Task: estimate the ML-r²SCAN result for orthorhombic KY(SeO$_3$)$_2$ (space group Pnma).
Answer: electron effective mass 2.54 m₀

Q: What does ML-r2SCAN+rVV10 give for monoclinic GaRhF$_6$ (space group C2)?
A: The electron effective mass is 2.71 m₀.